Ti4WPt3 (P4/mmm, No. 123) by ML-r²SCAN -> ρ × λ (best axis) 9 ×10⁻¹⁶ Ω m²